Formula & Symmetry & Method & m*$_h$,∥c [m₀] \\
\hline
TcLiO$_4$ & #88 & ML-r2SCAN meta-GGA & 8.2 \\
GeBi$_2$S$_4$ & #55 & ML-r²SCAN+rVV10 & 0.59 \\